Machine-learning estimates, not calculations

Within surrogate r2SCAN+rVV10, V(110) on Cu2O(111) (cuprite structure) (remark: this method failed a lab check: a work of adhesion's change between two substrates) is found to have a separation work of 4.11 J/m^2.
Within surrogate r2SCAN+rVV10, hexagonal Ti2AlC(0001) on top of rhombohedral B13C2(01-15) is found to have an ideal work of separation (W_sep) of 4.89 J/m^2.
C(111) (diamond type) covered by Ba(110) was studied in surrogate r2SCAN+rVV10 (remark: this method failed its lab check), where its separation work equals 1.22 J/m^2.
Within surrogate r2SCAN+rVV10, rock salt-structured KCl(110) covered by Al(001) (remark: this method failed a lab check: a work of adhesion's change between two substrates) is found to have a separation work of 0.33 J/m^2.
PuBr3-type DyCl3(001) on top of fluorite-type HgF2(100) was studied in surrogate r2SCAN+rVV10, where its ideal work of separation (W_sep) equals 0.6 J/m^2.
Cmcm Fe3Al2Si4(010) on R-3c IrF3(10-14) was studied in surrogate r2SCAN+rVV10 (remark: this method failed a lab check: work of separation), where its ideal work of separation (W_sep) equals 4.3 J/m^2.
Within surrogate r2SCAN+rVV10, rhombohedral MoB2(10-14) on top of trigonal Ta2C(0001) is found to have an ideal work of separation (W_sep) of 5.18 J/m^2.
Within surrogate r2SCAN+rVV10, C2221 BaNb2O6(001) on P21/c TaON(111) is found to have an ideal work of separation (W_sep) of 1.76 J/m^2.
Within surrogate r2SCAN+rVV10, Re-terminated rhenium diboride-structured ReB2(0001) covered by Re(0001) (remark: this method has passed no lab check, and failed one on pairs that react) is found to have a separation work of 5.9 J/m^2.
P63/mcm Hf5Si3(10-10) on P4/nmm BiOF(001) was studied in surrogate r2SCAN+rVV10 (remark: this method failed a lab check: work of separation), where its ideal work of separation (W_sep) equals 2.26 J/m^2.
tetragonal W5Si3(100) on top of rhombohedral LiPb(10-11) was studied in surrogate r2SCAN+rVV10, where its ideal work of separation (W_sep) equals 2.02 J/m^2.
orthorhombic YGe(111) on top of CrB-type NiB(010) was studied in surrogate r2SCAN+rVV10, where its ideal work of separation (W_sep) equals 2.45 J/m^2.
tetragonal V3B2(201) on top of orthorhombic CaZrO3(001) was studied in surrogate r2SCAN+rVV10 (remark: this method failed a lab check: work of separation), where its ideal work of separation (W_sep) equals 2.62 J/m^2.
cubic YPt3(110) on top of orthorhombic PtGe(011) was studied in surrogate r2SCAN+rVV10, where its ideal work of separation (W_sep) equals 3.04 J/m^2.
Within surrogate r2SCAN+rVV10, CrB-type TaB(111) on top of hexagonal Sr(0001) is found to have an ideal work of separation (W_sep) of 2.07 J/m^2.
Within surrogate r2SCAN+rVV10, L12 HfIr3(100) on top of tetragonal Mo2B(001) is found to have an ideal work of separation (W_sep) of 6.91 J/m^2.
Pu2C3-type Y2C3(100) on top of cubic Ca(100) was studied in surrogate r2SCAN+rVV10, where its ideal work of separation (W_sep) equals 1.7 J/m^2.
Within surrogate r2SCAN+rVV10, P63/mmc Zr(0001) on Im-3m Fe(110) is found to have an ideal work of separation (W_sep) of 4.43 J/m^2.
Within surrogate r2SCAN+rVV10, hexagonal GaN(0001)A on top of rhombohedral LiRhO2(0001) is found to have an ideal work of separation (W_sep) of 2.38 J/m^2.
cubic Ba3SnO(100) on top of tetragonal CdSiAs2(101) was studied in surrogate r2SCAN+rVV10 (remark: this method failed a lab check: work of separation), where its ideal work of separation (W_sep) equals 1.28 J/m^2.
orthorhombic Pd3Te2(010) on top of kesterite Cu2ZnSnS4(100) was studied in surrogate r2SCAN+rVV10 (remark: this method failed a lab check: work of separation), where its ideal work of separation (W_sep) equals 1.47 J/m^2.
rhombohedral CuAlO2(01-12) on top of 1:2 ordered perovskite Ba3MgNb2O9(10-12) was studied in surrogate r2SCAN+rVV10, where its ideal work of separation (W_sep) equals 1.27 J/m^2.
I4/mcm Mo2B(101) on Pm-3m LaMg(100) was studied in surrogate r2SCAN+rVV10, where its ideal work of separation (W_sep) equals 2.89 J/m^2.
cubic PbSe(111) on top of cubic GaSb(111)A was studied in surrogate r2SCAN+rVV10, where its ideal work of separation (W_sep) equals 0.7 J/m^2.
CsCl-type HoHg(110) on top of tetragonal InGaAs2(100) [zincblende (110)] was studied in surrogate r2SCAN+rVV10 (remark: this method failed a lab check: work of separation), where its ideal work of separation (W_sep) equals 1.76 J/m^2.
cubic Fe(110) on top of monoclinic TaON(11-1) was studied in surrogate r2SCAN+rVV10 (remark: this method failed a lab check: work of separation), where its ideal work of separation (W_sep) equals 2.39 J/m^2.
MAX-phase Ti2GaN(0001) on top of cubic LuS(100) was studied in surrogate r2SCAN+rVV10, where its ideal work of separation (W_sep) equals 2.3 J/m^2.
Within surrogate r2SCAN+rVV10, orthorhombic LaScO3(100) on top of orthorhombic BaZnF4(010) is found to have an ideal work of separation (W_sep) of 1.08 J/m^2.
Within surrogate r2SCAN+rVV10, tetragonal Mo5Si3(100) on top of cubic RhSi(110) is found to have an ideal work of separation (W_sep) of 3.87 J/m^2.
P63/mcm Ti5Si3(10-10) on Pnma ScAlO3(100) was studied in surrogate r2SCAN+rVV10 (remark: this method failed a lab check: work of separation), where its ideal work of separation (W_sep) equals 2.64 J/m^2.
Within surrogate r2SCAN+rVV10, tetragonal W5Si3(101) on top of hexagonal SrAg5(10-10) is found to have an ideal work of separation (W_sep) of 2.3 J/m^2.
Within surrogate r2SCAN+rVV10, K-terminated cubic perovskite-structured KMgF3(001) covered by In(101) (remark: this method failed a lab check: a work of adhesion's change between two substrates) is found to have a separation work of 0.27 J/m^2.